Compound & Symmetry & Functional & c-axis refractive index at 589 nm \\
\hline
Ca2Hf4CoN9 & Cc & ML-r2SCAN shifted to the HSE06 gap & 3.3 \\
LaAlO3 & No. 99 & ML-r2SCAN shifted to the HSE06 gap with spin–orbit coupling & 2.1 \\
Ba3Bi2Te2Se4 & No. 166 & ML-r2SCAN shifted to the HSE06 gap with spin–orbit coupling & 3.8 \\
Ca2HgCdSe4 & I-42m & ML-r2SCAN+rVV10 shifted to the HSE06 gap & 2.6 \\
K4Rb2LaCe2Co3O12 & C2/c & ML-r2SCAN+U shifted to the HSE06 gap & 2.0 \\
Mn3Al2Cr12Se24 & I-4m2 & ML-r2SCAN shifted to the HSE06 gap & 3.7 \\
CuP4O11 & No. 64 & ML-r2SCAN shifted to the HSE06 gap & 1.6 \\
NaFeVBr6 & P-31c & ML-r2SCAN+U shifted to the HSE06 gap & 2.1 \\
MnCr2HfS6 & R3 & ML-r2SCAN shifted to the HSE06 gap & 3.8 \\
KCdFeI2F4 & No. 62 & ML-r2SCAN+rVV10 shifted to the HSE06 gap & 2.1 \\
ZnLaScTe4 & No. 107 & ML-r2SCAN shifted to the HSE06 gap & 3.9 \\
NiSc2GeN4 & I-42m & ML-r2SCAN shifted to the HSE06 gap & 2.8 \\
ordered Ba1.5Sr0.5CaMgF8 & No. 29 & ML-r2SCAN shifted to the HSE06 gap & 1.5 \\
Cu2LiPS4 & No. 42 & ML-r2SCAN shifted to the HSE06 gap & 2.6 \\
SrNbVO6 & No. 15 & ML-r2SCAN shifted to the HSE06 gap & 2.1 \\
NiPt3P8 & No. 148 & ML-r2SCAN shifted to the HSE06 gap & 5.3 \\